Machine-learning estimates, not calculations

[ML-r2SCAN+rVV10] I4/mmm Pt2Si(100) on R3m NiS(10-11): work of separation = 1.68 J/m2
[ML-r2SCAN+rVV10] In(101) on TiAl-ended Ti3AlC(001) (antiperovskite structure) (remark: this method has passed no lab check, and failed one on pairs that react): work of separation = 2.04 J/m2
[ML-r2SCAN+rVV10] Hf₃Te₂ (001) on ScAlN₂ (010) [wurtzite (10-10)] (remark: this method failed a lab check: work of separation): work of separation = 0.67 J/m2
[ML-r2SCAN+rVV10] orthorhombic perovskite-type CaSnO₃ (001) covered by V (110) (remark: this method failed a lab check: a work of adhesion's change between two substrates): work of separation = 4.47 J/m2